# Values estimated by a neural network for real and hypothetical materials (not simulated directly)

With ML-r²SCAN, we obtain for TiMn2Si2 (#139) a ΔHf of -0.45 eV/atom.